Surrogate-model predictions

crystal	system	functional	migration barrier [eV]
zinc-blende boron nitride	Ca(i) diffusion, q=+2	ML-predicted DFT-r2SCAN	1.96